Estimates for ideal, clean interfaces

[ML-predicted r2SCAN+rVV10] Pnma SrIn2O4(100) grown on Fm-3m K2PtCl6(111): work of separation = 0.76 J/m^2
[ML-predicted r2SCAN+rVV10] Fddd RuAl2(111) grown on Fm-3m SrTe(100): work of separation = 0.71 J/m^2
[ML-predicted r2SCAN+rVV10] Cmce KO(010) grown on Fm-3m CaS(100): work of separation = 0.49 J/m^2
[ML-predicted r2SCAN+rVV10] I41/amd WB(001) grown on P63/mmc Os(10-11): work of separation = 5.86 J/m^2
[ML-predicted r2SCAN+rVV10] Ibam V6Si5(010) grown on I4/mmm In(001): work of separation = 2.18 J/m^2
[ML-predicted r2SCAN+rVV10] Im-3m Ta(111) grown on I4/mmm WSi2(001): work of separation = 4.88 J/m^2
[ML-predicted r2SCAN+rVV10] Pbam Bi2Al4O9(010) grown on P4mm BaTiO3(110): work of separation = 0.64 J/m^2
[ML-predicted r2SCAN+rVV10] R-3m Cs2O(0001) on Cmcm CaSO4(100): work of separation = 0.4 J/m^2
[ML-predicted r2SCAN+rVV10] P63/mmc Co(0001) on Fm-3m YB12(111): work of separation = 5.49 J/m^2
[ML-predicted r2SCAN+rVV10] Im-3m Li(100) on I4/mcm Fe2B(001): work of separation = 2.93 J/m^2
[ML-predicted r2SCAN+rVV10] P4/mmm FePt(100) grown on P21/c Co2Al9(001): work of separation = 4.39 J/m^2
[ML-predicted r2SCAN+rVV10] Pm-3m CsAu(110) grown on I-42d CuAlTe2(110): work of separation = 0.73 J/m^2
[ML-predicted r2SCAN+rVV10] Fddd InOF(101) grown on P4/nmm PrOCl(001): work of separation = 0.64 J/m^2
[ML-predicted r2SCAN+rVV10] P4/mmm TiAlN2(001) [rock salt (100)] grown on I-42d AgGaS2(101) (remark: this method failed a lab check: work of separation): work of separation = 1.56 J/m^2
[ML-predicted r2SCAN+rVV10] Fm-3m Ir(111) grown on P63/mcm Sc5Ge3(10-11): work of separation = 3.98 J/m^2
[ML-predicted r2SCAN+rVV10] Pm-3m Ni3Si(111) grown on Fm-3m PbS(111) (remark: this method failed a lab check: work of separation): work of separation = 0.94 J/m^2